Machine-learning estimates for real and hypothetical materials:

We ran ML-DFT (r2SCAN) on orthorhombic Sn6NbOF15 (Pnnm, No. 58) and found that its mass per unit volume is 4.57 g cm⁻³.
We ran ML-r2SCAN+rVV10 on In2AlAs3 (I-4m2) and found that its mass per unit volume is 5.10 g cm⁻³.
We ran ML-DFT (r2SCAN) on trigonal Sr5Sc15Nb4Ga2As6 (P31m, No. 157) and found that its mass per unit volume is 4.51 g cm⁻³.
When Ag2HgGeSe3S (Cm) is calculated with ML-HSE06+D3, the mass per unit volume is 6.41 g cm⁻³.